| Compound | Symmetry | Method | Remark | ω$_{max}$(Γ) [cm-1] |
|---|---|---|---|---|
| KYMgWO$_6$ | Pmm2 | ML-DFT-r2SCAN | without LO-TO splitting | 857 |
| BeNiP$_4$O$_{12}$ | C2/c | ML-r2SCAN+U | without LO-TO splitting | 1354 |
| KRbCu6S4 | P21/c | ML-DFT-r2SCAN | without LO-TO splitting | 365 |
| SrTiGeO$_5$ | C2/c | ML-DFT-r2SCAN | without LO-TO splitting | 871 |
| ZnAlAsTe | Pmn21 | ML-r2SCANh | without LO-TO splitting | 360 |
| niobium oxytrifluoride | Aem2 | ML-r2SCAN+rVV10 | without LO-TO splitting | 926 |
| Fr$_3$K$_6$BeSi$_4$F$_{27}$ | Cm | ML-DFT-r2SCAN | without LO-TO splitting | 871 |
| Cs2KGaF6 | P-1 | ML-r2SCAN+U | without LO-TO splitting | 517 |
| LiMgTi2VC2O3 | R3m | ML-DFT-r2SCAN | without LO-TO splitting | 745 |
| Ag$_2$NiSiO$_4$ | Pc | ML-DFT-r2SCAN | without LO-TO splitting | 915 |
| BaIn$_2$PdO$_5$ | P4/mbm | ML-DFT-r2SCAN | without LO-TO splitting | 690 |
| Pr$_3$O$_4$Br | Cmcm | ML-DFT-r2SCAN | without LO-TO splitting | 548 |
| LiTi2(PO4)3 | R-3c | ML-DFT-r2SCAN | without LO-TO splitting | 1212 |
| CaPb(CO3)2 | R3 | ML-DFT-r2SCAN | without LO-TO splitting | 1441 |
| CsZn2(SbO3)I2 | R32 | ML-DFT-r2SCAN | without LO-TO splitting | 697 |
| TlCu$_2$Br$_3$ | Cmcm | ML-r2SCAN+rVV10 | without LO-TO splitting | 210 |
| BaGeB2S6 | P1 | ML-DFT-r2SCAN | without LO-TO splitting | 686 |
| Fe2NbRu | R-3m | ML-DFT-r2SCAN | without LO-TO splitting | 278 |
| Cs$_2$Rb$_6$Hf$_4$Te$_7$Se$_3$ | P2$_1$/m | ML-r2SCAN+rVV10 | without LO-TO splitting | 251 |
| MgGe$_2$ | Pa$\bar{3}$ | ML-r2SCAN0 | without LO-TO splitting | 273 |
| CdCo2O4 | I41/amd | ML-r2SCAN+U | without LO-TO splitting | 693 |
| SrLaAlTiO$_6$ | R3 | ML-DFT-r2SCAN | without LO-TO splitting | 797 |
| VW3Se8 | P6/mmm | ML-PBEsol+U | without LO-TO splitting | 331 |
| Ti$_6$B$_3$N$_2$ | C2/m | ML-DFT-r2SCAN | without LO-TO splitting | 745 |
| SnTiTa2O8 | P2 | ML-DFT-HSE06 | without LO-TO splitting | 907 |
| Ti$_4$ON$_4$ | I4/mmm | ML-DFT-r2SCAN | without LO-TO splitting | 692 |
| LaCoInO5 | Pbam | ML-r2SCAN+U | without LO-TO splitting | 679 |
| YCr$_2$MoO$_6$ | R3 | ML-r2SCAN+U | without LO-TO splitting | 662 |
| Ca2TeSe | Cm | ML-r2SCAN+rVV10 | without LO-TO splitting | 208 |
| Ba$_3$HfIn$_6$Se$_{14}$ | C2/c | ML-r2SCAN+rVV10 | without LO-TO splitting | 249 |
| silver thiophosphate | Pmn2$_1$ | ML-DFT-r2SCAN | without LO-TO splitting | 527 |
| CaSn$_2$F$_6$ | C2/c | ML-DFT-r2SCAN | without LO-TO splitting | 471 |